Learned estimates of DFT results for materials that may not exist (not simulated directly)

compound & symmetry & system & theory & remark & result \\
\hline
monoclinic KLuMn3P3O14 & Cc, monoclinic & - & ML-DFT (r2SCAN) & - & electronic part of the relative permittivity at the r²SCAN level 3.55 \\
monoclinic titanium tantalum boride TiTa4B10 & C2/m, monoclinic & - & ML-DFT (PBEsol) & - & elastic shear modulus 237 GPa \\
monoclinic intermetallic Y2RhZr2 & C2/m, monoclinic & - & ML-DFT (r2SCAN) & - & ωp 2.35 eV \\
trigonal strontium hafnium tungsten oxide SrHfWO6 & P312, trigonal & Hf antisite on the Sr site, in the growth regime where the defect forms most readily & ML-r2SCAN with HSE06 band edges & further charges may be stable & formation energy (EF = Eg/2) -0.46 eV \\
amorphous Al63Si19Hf18 oxide & - & - & ML-r2SCAN with HSE06's shift & a learned potential made the glass; this method failed a lab check & estimated Tauc optical gap 6.06 eV \\
a-B0.54Ni0.46 & - & - & ML-DFT (r2SCAN) & a learned potential made the glass & energy of formation ΔEf -0.08 eV atom⁻¹ \\
tetragonal magnesium zinc tin arsenide MgZnSn2As4 & I-4, tetragonal & (2 1 0) face & ML-r2SCAN+rVV10 & - & surface formation energy 0.83 J m⁻² \\
tetragonal intermetallic MoMn2Ni9 & P4/mmm, tetragonal & - & ML-DFT (r2SCAN) & - & elastic shear modulus 102 GPa \\
monoclinic MgSiSbP & Cc, monoclinic & vacancy on the P sublattice & ML-hybrid DFT (HSE06) & further charges may be stable & (1+/0) charge transition level above the VBM 0.72 eV \\
a-SiO2/gadolinium oxide/a-HfO2 heterostructure with an interlayer cation sheet density of 3.6×10¹⁴ cm⁻² & - & - & ML-DFT (r2SCAN) & a learned potential made the glass; this method failed a lab check; the HfO2 is largely crystalline & gate threshold voltage shift -0.446 V \\
monoclinic cobalt phosphide CoP2 & P21/c, monoclinic & H in an interstitial position & ML-r2SCAN with HSE06 band edges & further charges may be stable & (1+/0) charge transition level above the VBM 0.67 eV \\
orthorhombic yttrium rhodium gallium antimonide YRhGaSb3 & Cmcm, orthorhombic & - & ML-r2SCAN+rVV10 & - & ωp 3.35 eV \\
tetragonal intermetallic Ta3Hf2 & I4/m, tetragonal & - & ML-DFT (r2SCAN) & - & electrical resistivity at 300 K 49 μΩ·cm \\
interface between Pt(111) and BN(0001) (layered boron nitride structure) & - & - & ML-r2SCAN+rVV10 with HSE06 band edges & - & barrier height ΦBn 4.15 eV \\
cubic BaSr15Ge16O48 & Fm-3m, cubic & - & ML-DFT (r2SCAN) & - & ΔHf -2.44 eV atom⁻¹ \\
junction between BaHfxTi1−xO3 (x = 0.5) and PbHfxTi1−xO3 (x = 0.75), (001) orientation, at the in-plane lattice constant of Ba0.5Pb0.5Hf0.5Ti0.5O3 & - & - & an ML model of a dielectric-dependent hybrid+SOC & this method failed a lab check & hole barrier from BaHf0.5Ti0.5O3 into PbHf0.75Ti0.25O3 -0.92 eV \\
amorphous Te84Ni16 oxide & - & - & ML-r2SCAN+rVV10 & a learned potential made the glass & Young modulus 46.7 GPa \\
rhombohedral iron germanide Fe2Ge3 & R-3c, rhombohedral & (0001) face & ML-DFT (r2SCAN) & - & surface formation energy 1.04 J m⁻² \\
Im-3m V(100) on P21/c BaO2H2(10-1) & - & - & ML-r2SCAN+rVV10 & this method failed a lab check & work of separation per unit area 1.37 J m⁻² \\
hexagonal intermetallic LaCuAu & P63/mmc, hexagonal & - & ML-DFT (PBEsol) & - & electrical resistivity at 300 K 30.9 μΩ·cm \\
orthorhombic molybdenum cobalt germanide MoCo2Ge3 & Pmc21, orthorhombic & - & ML-DFT (r2SCAN) & - & ΔHf -0.05 eV atom⁻¹ \\
fcc Au(100) deposited on cubic AlP(111)A & - & - & ML-r2SCAN+rVV10 & this method failed a lab check & work of separation per unit area 1.92 J m⁻² \\
a-Ti0.42Ga0.33W0.19Si0.06O2.02 & - & - & ML-r2SCAN with HSE06's shift & a learned potential made the glass; this method failed a lab check & estimated Tauc optical gap 4.15 eV \\
orthorhombic lanthanum aluminum oxide LaAlO3 & Pnma, orthorhombic & at T = 300 K & ML-DFT (r2SCAN) & - & kL (no isotope scattering) 8.6 W/mK \\